Estimates, from a fitted model

For MnOs: ML-estimated mean atomic volume ≈ 14.07 Å³/atom

For RbNbAgSe3 (Cmcm): ML-estimated mean atomic volume ≈ 27.2 Å³/atom